Within ML-r2SCAN, CaS6O8 [Fm-3m] is found to have a zero-point vibrational energy (ZPVE) of 80 meV atom⁻¹. Within ML-r2SCAN, BP [No. 186] is found to have a zero-point vibrational energy (ZPVE) of 103 meV atom⁻¹. Ca6Co(CN2)2N3 [P21212] was studied in ML-r2SCAN, where its zero-point vibrational energy (ZPVE) equals 76 meV atom⁻¹. Na2Zr6O13 [No. 12] was studied in ML-r2SCAN, where its zero-point vibrational energy (ZPVE) equals 64.3 meV atom⁻¹. Sr3Zn2MoSN6 [No. 31] was studied in ML-r2SCAN, where its zero-point vibrational energy (ZPVE) equals 59.9 meV atom⁻¹. Within ML-r²SCAN+rVV10, AgInSSe [I212121] is found to have a zero-point vibrational energy (ZPVE) of 27.5 meV atom⁻¹. Within ML-r2SCAN, ordered Sr0.75Ca0.25Hf6O13 [No. 129] is found to have a zero-point vibrational energy (ZPVE) of 64.4 meV atom⁻¹. Within ML-r²SCAN+U, Ra4Fe4O11 [Cmmm] is found to have a zero-point vibrational energy (ZPVE) of 51.7 meV atom⁻¹. Within ML-r²SCAN+rVV10, In7N10 [No. 155] is found to have a zero-point vibrational energy (ZPVE) of 68.8 meV atom⁻¹. Te15P8I5 [Pmmm] was studied in ML-r²SCAN+rVV10, where its zero-point vibrational energy (ZPVE) equals 26.8 meV atom⁻¹. Within ML-r2SCAN, Rb3TaF8 [No. 193] is found to have a zero-point vibrational energy (ZPVE) of 42.7 meV atom⁻¹. Na6NiF8 [No. 148] was studied in ML-r2SCAN, where its zero-point vibrational energy (ZPVE) equals 44.4 meV atom⁻¹. Within ML-r²SCAN+rVV10, CrP2O6 [No. 146] is found to have a zero-point vibrational energy (ZPVE) of 99 meV atom⁻¹. GaGeP2RhS7 [P21] was studied in ML-r²SCAN+rVV10, where its zero-point vibrational energy (ZPVE) equals 47.6 meV atom⁻¹. ordered Mg0.25Zn0.75S [No. 148] was studied in ML-r²SCAN+rVV10, where its zero-point vibrational energy (ZPVE) equals 41.2 meV atom⁻¹. Within ML-r²SCAN+rVV10, Na8InGe3Se10 [No. 62] is found to have a zero-point vibrational energy (ZPVE) of 24.8 meV atom⁻¹. Within ML-r²SCAN+rVV10, CsAu2AsS4 [I222] is found to have a zero-point vibrational energy (ZPVE) of 32.3 meV atom⁻¹. SrZn2CuF8 [C2/c] was studied in ML-r2SCAN, where its zero-point vibrational energy (ZPVE) equals 46.0 meV atom⁻¹. Within ML-r2SCAN, LiZnPO4 [Pna21] is found to have a zero-point vibrational energy (ZPVE) of 88 meV atom⁻¹. Within ML-r2SCAN, CrGe2 [No. 70] is found to have a zero-point vibrational energy (ZPVE) of 30.9 meV atom⁻¹. Sr27O26Te [No. 225] was studied in ML-r2SCAN, where its zero-point vibrational energy (ZPVE) equals 40.7 meV atom⁻¹. CsKLiH3 [No. 11] was studied in ML-r2SCAN, where its zero-point vibrational energy (ZPVE) equals 82 meV atom⁻¹. Within ML-r2SCAN, MnRhF6 [No. 149] is found to have a zero-point vibrational energy (ZPVE) of 54.8 meV atom⁻¹. Within ML-r2SCAN, BaSc2S4 [Fd-3m] is found to have a zero-point vibrational energy (ZPVE) of 36.5 meV atom⁻¹.